Estimates for ideal, clean interfaces

1. P42/mnm RuO2(110) on Pm-3m MgPd(100): ML-estimated r²SCAN+rVV10 work of interfacial separation 3.58 J/m^2
2. Cu2SnTe3(010) grown on Ru(10-10): ML-estimated r²SCAN+rVV10 work of interfacial separation 2.53 J/m^2